Surrogate-model predictions for possibly hypothetical materials:

Au6 Cr2 Ir6 Si6 Ti1 (space group #8)
functional: ML-r²SCAN
stiffness matrix element C13: 140 GPa

Ca3 In2 Pt1 (space group #65)
functional: ML-r²SCAN
stiffness matrix element C13: 39 GPa

Mn1 Mo2 Ti2 (space group #139)
functional: ML-r²SCAN
stiffness matrix element C13: 87 GPa

Sn4GeSe5 (space group Pnma)
functional: ML-r2SCAN+rVV10
stiffness matrix element C13: 17 GPa

Mg2 O5 W1 (space group #5)
functional: ML-r²SCAN
stiffness matrix element C13: 75 GPa

Co1 O1 Sn1 V1 (space group #26)
functional: ML-r²SCAN
stiffness matrix element C13: 56 GPa

Al6 Mn6 Sc1 (space group #29)
functional: ML-r²SCAN
stiffness matrix element C13: 32 GPa

Y8P3Te4Se (space group R-3m)
functional: ML-r²SCAN
stiffness matrix element C13: 50 GPa

Na1 O2 P1 (space group #57)
functional: ML-r²SCAN
stiffness matrix element C13: 19 GPa

YScInAl (space group Pmmm)
functional: ML-r²SCAN
stiffness matrix element C13: 52 GPa

O10 Si1 V4 (space group #62)
functional: ML-r²SCAN
stiffness matrix element C13: 122 GPa

N2 Pd1 Zr4 (space group #63)
functional: ML-r²SCAN
stiffness matrix element C13: 119 GPa

In1 Li2 (space group #63)
functional: ML-r²SCAN
stiffness matrix element C13: 7 GPa

TaMo6 (space group R-3)
functional: ML-r²SCAN
stiffness matrix element C13: 178 GPa

Ge1 Ra4 S8 Si1 (space group #26)
functional: ML-r2SCAN+rVV10
stiffness matrix element C13: 26 GPa

Ba1 O8 P2 Th1 (space group #15)
functional: ML-r²SCAN
stiffness matrix element C13: 52 GPa

B4 Ba1 Mo3 O12 (space group #5)
functional: ML-r2SCAN+U
stiffness matrix element C13: 113 GPa

Ca2 Cl8 Pd1 Rb2 (space group #12)
functional: ML-r2SCAN+rVV10
stiffness matrix element C13: 13 GPa

Al1 Ca1 N2 Rh2 (space group #13)
functional: ML-r²SCAN
stiffness matrix element C13: 110 GPa

Fe3 Ni1 O25 P2 Sc9 (space group #2)
functional: ML-r2SCAN+U
stiffness matrix element C13: 119 GPa

CsBe8 (space group P6/mmm)
functional: ML-r²SCAN
stiffness matrix element C13: 5 GPa

Ca2Bi(BO3)2Cl (space group P21/m)
functional: ML-r²SCAN
stiffness matrix element C13: 47 GPa

Ge2 Rh3 Sr1 (space group #191)
functional: ML-r²SCAN
stiffness matrix element C13: 107 GPa

Mg5Cr6PdI8F36 (space group C2/m)
functional: ML-r2SCAN+rVV10
stiffness matrix element C13: 20 GPa

SbY2 (space group I4/mcm)
functional: ML-r²SCAN
stiffness matrix element C13: 37 GPa

Ga2 Ge1 Ru4 Zn1 (space group #123)
functional: ML-r²SCAN
stiffness matrix element C13: 171 GPa

Sr2La3AlGe2Au7 (space group R-3m)
functional: ML-r²SCAN
stiffness matrix element C13: 53 GPa

BaIn3Sn3Bi2 (space group Pmmn)
functional: ML-r2SCAN+rVV10
stiffness matrix element C13: 33 GPa

As1 Ge1 Sc4 Se2 (space group #10)
functional: ML-r²SCAN
stiffness matrix element C13: 52 GPa

As1 Nb5 Si2 (space group #140)
functional: ML-r²SCAN
stiffness matrix element C13: 128 GPa

Bi1 La2 O6 Y1 (space group #14)
functional: ML-r²SCAN
stiffness matrix element C13: 99 GPa

Cs2 Li1 Nb1 Te4 (space group #2)
functional: ML-r2SCAN+rVV10
stiffness matrix element C13: 8 GPa